Formula & Symmetry & System & Method & Remark & Result \\
\hline
Fddd TiSi2(111) on C2/c Nb2O5(100) & - & - & ML-r2SCAN+rVV10 with HSE06 band edges & this method failed a lab check & electron barrier 0.29 eV \\
cubic B$_{8}$SbP$_{7}$ & #216 & - & ML-HSE & - & predicted band gap 1.54 eV \\
CuPd(110)/Hf-terminated SrHfO$_{3}$(101) interface & - & - & ML-r2SCAN+rVV10 & this method failed a lab check & work of separation 1.49 J/m² \\
orthorhombic AgGe (silver germanide) & #62 & - & ML-r²SCAN & - & phonon-limited resistivity at 300 K 19.7 μΩ cm \\
trigonal Sr-Eu-Zn compound SrEu$_{2}$Zn & #157 & (0001) facet & ML-r2SCAN+rVV10 & - & work function 2.70 eV \\
YNi4Zn & F-43m & - & ML-r²SCAN & - & formation energy -0.32 eV/atom \\
monoclinic K$_{4}$Li$_{4}$Se$_{3}$SO$_{16}$ & #14 & - & ML-HSE & - & electronic permittivity 2.33 \\
YB$_{12}$ on In$_{2}$AsP(001) & - & - & ML-r2SCAN with HSE06 band edges & this method failed a lab check & electron barrier -0.17 eV \\
Pb(111)/Ti-terminated CaTiO$_{3}$(010) interface & - & - & ML-r2SCAN+rVV10 & this method failed a lab check & work of separation 0.53 J/m² \\
triclinic Mg$_{2}$Ga$_{2}$PN$_{5}$ & #1 & (101) facet, from the bulk band edges & ML-r2SCAN+rVV10 & - & ionization energy 4.99 eV \\
CuAu(101)/Sr-terminated SrHfO$_{3}$(101) interface & - & - & ML-r2SCAN+rVV10 & this method failed a lab check & work of separation 0.97 J/m² \\
a-Si–Lu–Nb–Sn–O (20.4 at.% Si, 5.7 at.% Lu, 5 at.% Nb, 2.3 at.% Sn and 66.6 at.% O) & - & - & ML-r2SCAN with HSE06's shift & a learned potential made the glass; this method failed a lab check & predicted Tauc gap 4.69 eV \\
Be2GaO2N & Cmc21 & Cu on Be's site & ML-HSE & further charges may be stable & transition level above valence band (+1/0) 0.47 eV \\
orthorhombic Ti-W-Ni compound TiWNi$_{4}$ & #65 & - & ML-r²SCAN & - & shear modulus 87 GPa \\
Cd$_{0.3125}$Zn$_{0.6875}$Se/Zn$_{0.875}$Cd$_{0.125}$S$_{0.75}$Te$_{0.25}$ heterostructure on Zn$_{0.75}$Cd$_{0.25}$Se(001) & - & - & ML-HSE06 + SOC & this method failed a lab check & electron barrier from the first layer into the second 0.29 eV \\
Imma Zn$_{2}$SnO$_{4}$(010) [spinel (110)] grown on Imma MgB$_{7}$(010) & - & - & ML-r2SCAN+rVV10 & this method failed a lab check & work of separation 3.56 J/m² \\
trigonal Sr-Ag-In compound Sr$_{2}$Ag$_{6}$In & #164 & - & ML-r²SCAN & - & formation energy -0.21 eV/atom \\
trigonal FrYSb$_{4}$S$_{8}$ & #164 & calculated at 300 K & ML-r2SCAN+rVV10 & - & isotopically pure lattice thermal conductivity 1.14 W/(m K) \\
tetragonal Cu$_{3}$InS$_{4}$ (copper indium sulfide) & #121 & - & ML-HSE & - & predicted band gap 0.00 eV \\
monoclinic Ho$_{2}$Sc$_{6}$Ni$_{9}$Se$_{10}$ (holmium scandium nickel selenide) & #3 & - & ML-GGA-PBEsol & - & phonon-limited resistivity at 300 K 97 μΩ cm \\
CdZnTeO & I212121 & - & ML-r2SCAN+rVV10 & without LO-TO splitting & highest zone-center phonon frequency 439 cm-1 \\
rhombohedral Cs$_{4}$CaZn$_{3}$F$_{12}$ (cesium calcium zinc fluoride) & #166 & Cs vacancy ($\mathrm{V_{Cs}}$) diffusion, ion charge: 2, path: the easiest & ML-HSE06 on a learned potential's paths & - & migration barrier 1.03 eV \\
LaRu$_{2}$ on SiGe(100) & - & - & ML-r²SCAN & - & interface energy -1.28 J/m² \\
monoclinic NaZn$_{2}$InTe$_{2}$ (sodium zinc indium telluride) & #8 & - & ML-r2SCAN+rVV10 & - & predicted band gap 0.55 eV \\
NaN7Si2C6 & P-3 & - & ML-r²SCAN & - & bulk modulus 17.1 GPa \\
Mn3Si3Ge2 & P-1 & - & ML-r²SCAN & - & shear modulus 82 GPa \\
(1 1 2)-oriented SmCu₂GeTe surface & Cmcm & - & ML-r²SCAN & - & adsorption energy of H by r2SCAN -0.33 eV \\
CsNiF3 & Pm-3m & (100) surface, from the bulk band edges & ML-r²SCAN & - & ionization energy 6.02 eV \\
monoclinic Na$_{3}$Ce$_{2}$PuS$_{6}$ (sodium cerium plutonium sulfide) & #12 & Pu vacancy, growth conditions giving the lowest defect formation energy & ML-r2SCAN+rVV10 with HSE06 band edges & further charges may be stable & formation energy with Fermi level in mid gap 1.01 eV \\
IrIn & Pnma & Ir and In on each other's sites, charge: 0 & ML-r²SCAN & - & energy to exchange two nearby atoms 2.07 eV \\
amorphous Hf82Ni10Zn8 oxide & - & - & ML-r²SCAN & a learned potential made the glass & static dielectric constant 19.0 \\
Al$_{0.875}$In$_{0.125}$As/Ga$_{0.375}$Al$_{0.625}$Sb heterostructure on GaAs(001) & - & - & ML-HSE06 + SOC & this method failed a lab check & electron barrier from the first layer into the second -0.10 eV \\